| Compound | Symmetry | System | Theory | Remark | Result |
|---|---|---|---|---|---|
| amorphous Fe0.73Ni0.16Si0.03B0.08 | - | - | ML-r²SCAN | a learned potential made the glass; the modulus is about 15% above a fully relaxed glass's | tensile modulus 148 GPa |
| zirconium (Zr) | P6_3/mmc, no. 194 | Bi in dilute solid solution | ML-r²SCAN | - | E_sol relative to the pure solute element -0.9 eV |
| SbP2O7 (120) | Pna2_1, no. 33 | from the bulk band edges | ML-HSE06 | - | ionisation energy 9.4 eV |
| Zr2AsSe2 | R-3m, no. 166 | - | ML-r2SCAN+rVV10 | - | bulk modulus B 47 GPa |
| monolayer SnSe on 1T-TaS2 | - | - | ML-r2SCAN+rVV10 with HSE06 band edges | this method failed a lab check | Schottky barrier height for electrons 1.5 eV |
| Ca4Ga7Sn7Po14PAt5 | P-1, no. 2 | - | ML-HSE06 with spin-orbit coupling | - | predicted energy band gap 0.3 eV |
| amorphous lanthanum calcium oxynitride (Ca/(La+Ca) = 0.42, N/(N+O) = 0.1) | - | - | ML-r2SCAN+rVV10 | a learned potential made the glass | tensile modulus 69 GPa |
| CuInSe2 (110) contacted by Ti5Al2C3 (0001), fit 2 | - | - | ML-r2SCAN+rVV10 with HSE06 band edges | this method failed a lab check | Schottky barrier height for electrons -0.3 eV |
| trihafnium tetranitride (Hf3N4) | I-43d, no. 220 | V_Hf⁰, Hf-rich conditions | ML-r²SCAN | - | formation energy 8.6 eV |
| trisodium niobate (Na3NbO4) | I-43m, no. 217 | (110) surface, from the bulk band edges | ML-r²SCAN | - | ionisation energy 5.1 eV |
| BiAuS2 | P1, no. 1 | - | ML-r2SCAN+rVV10 | - | valence-band hole effective mass 0.7 mₑ |
| Ba3SnS4 (001) | Pmm2, no. 25 | - | ML-r2SCAN+rVV10 | - | γ_surf 0.4 J/m² |
| largely disordered AlZr in contact with ZrO2 | - | - | ML-r²SCAN | a learned potential made the glass; this method failed a lab check | Φm,eff 3.7 eV |
| WB2 (0001) on Ti2AlC (0001) | - | - | ML-r2SCAN+rVV10 | this method failed a lab check | work of separation 6.4 J/m² |
| amorphous Ge0.24Si0.18Se0.58 | - | - | ML-r2SCAN+D3 | a learned potential made the glass | predicted energy gap excluding band tails 1.9 eV |
| PdSeS | P2_12_12_1, no. 19 | - | ML-HSE06, on the structure from r2SCAN+rVV10 | - | ε∞ (HSE06) 11 |
| Ta3Ag3HgI2Cl8 | Cmce, no. 64 | - | ML-DD-r2SCANH with spin-orbit coupling | - | predicted energy band gap 2.2 eV |
| Tl2Zn3Te2Se2 | P1 | - | ML-r²SCAN | - | bulk modulus B 27 GPa |
| Li2Cr3PdRh6 | I4/mcm, no. 140 | - | ML-r²SCAN | - | predicted energy band gap 0.0 eV |
| CuPd(110) on La2SiO5(100) (X1 oxyorthosilicate structure) | - | - | ML-r2SCAN+rVV10 with HSE06 band edges | - | Schottky barrier height for electrons 3.2 eV |
| amorphous Ge0.46Si0.15S0.39 | - | - | ML-r2SCAN+rVV10 | a learned potential made the glass | density 3.5 g/cm^3 |
| gadolinium oxynitrate (GdO(NO3)) | Aem2, no. 39 | (010) surface | ML-r2SCAN+U | - | γ_surf 0.3 J/m² |
| Mg(0001) on Si3N4(0001) (α-silicon nitride structure) | - | - | ML-r2SCAN+rVV10 | this method failed a lab check | work of separation 1.7 J/m² |
| Na5Sn2C10O18 | Imm2, no. 44 | - | ML-r²SCAN | - | bulk modulus B 30 GPa |
| YMnRhSi2 (101) | I-4m2, no. 119 | - | ML-r²SCAN | - | vacuum work function 3.2 eV |
| iridium diphosphide (IrP2) | C2/c, no. 15 | (100) surface, from the bulk band edges | ML-HSE06 | - | ionisation energy 5.6 eV |
| P2/c ZnWO4(110) on C2/c BiVO4(010) | - | - | ML-r2SCAN+rVV10 with HSE06 band edges | - | barrier height for holes going from ZnWO4 to BiVO4 -0.7 eV |
| CuZr12Tl12Sb8Te4 | Cmmm, no. 65 | - | ML-r2SCAN+rVV10 | - | predicted energy band gap 0.0 eV |
| ordered In0.5Ga0.5BiSb | Pnma, no. 62 | - | ML-HSE06 | - | predicted energy band gap 0.0 eV |
| V3Si in contact with 6H-SiC (000-1) | - | - | ML-r2SCAN with HSE06 band edges | this method failed a lab check | Schottky barrier height for electrons 1.0 eV |
| TmPd2V (110) | Fm-3m, no. 225 | - | an ML model of the study of adsorption in HSE06 (starting from r2SCAN's structures) | - | HSE06-calculated sulfur adsorption energy ΔE_S -2.8 eV |
| hafnium dioxide (HfO2) | C2, no. 5 | (101) surface | ML-r²SCAN | - | γ_surf 1.3 J/m² |